Estimated by a model fitted to DFT

ML-predicted r2SCAN+rVV10 gives a Cu(100)/BiGaO3(100) junction (remark: this method failed a lab check: work of separation) an interface separation energy of 1.3 J m-2.
ML-predicted r2SCAN+rVV10 gives a Rh(100)/CuSe2(101) junction an interface separation energy of 3.3 J m-2.
ML-predicted r2SCAN+rVV10 gives a Ni3S2(01-12)/Zr(0001) junction an interface separation energy of 3.9 J m-2.
ML-predicted r2SCAN+rVV10 gives a Mg3Sb2(0001)/hexagonal MoS2(0001) junction an interface separation energy of 0.4 J m-2.
ML-predicted r2SCAN+rVV10 predicts that P63/mmc Er(0001) on P6/mmm HfB2(10-11) has an interface separation energy of 3.3 J m-2.
ML-predicted r2SCAN+rVV10 gives a Hf2Si(211)/Ru(10-11) junction an interface separation energy of 5.3 J m-2.
ML-predicted r2SCAN+rVV10 predicts that a LaPb3(110)/Mo3Te4(10-11) junction has an interface separation energy of 1.3 J m-2.
ML-predicted r2SCAN+rVV10 predicts that a SrF2(110)/YPtSb(110) junction has an interface separation energy of 0.8 J m-2.
ML-predicted r2SCAN+rVV10 predicts that a LaCuO2(01-12)/Si(100) junction has an interface separation energy of 1.9 J m-2.
ML-predicted r2SCAN+rVV10 gives a WC(11-20)/BaSnO3(100) junction (remark: this method failed a lab check: work of separation) an interface separation energy of 2.6 J m-2.
ML-predicted r2SCAN+rVV10 predicts that Pbam Ru5Si3(010) on P-3m1 TiSe2(0001) has an interface separation energy of 1.3 J m-2.
ML-predicted r2SCAN+rVV10 predicts that an In(101)/Sr2Nb5O9(001) junction has an interface separation energy of 0.9 J m-2.
ML-predicted r2SCAN+rVV10 predicts that P4/mbm V3B2(201) on Cmc21 BaMgF4(010) (remark: this method failed a lab check: work of separation) has an interface separation energy of 0.8 J m-2.
ML-predicted r2SCAN+rVV10 gives a CaCrO4(110)/Na3Sb(10-10) junction an interface separation energy of 0.6 J m-2.
ML-predicted r2SCAN+rVV10 predicts that a NiSi2(110)/TiO2(101) (P4_2/mnm) junction (remark: this method failed a lab check: work of separation) has an interface separation energy of 1 J m-2.
ML-predicted r2SCAN+rVV10 predicts that a ZrB2(10-11)/Er(10-10) junction has an interface separation energy of 3.1 J m-2.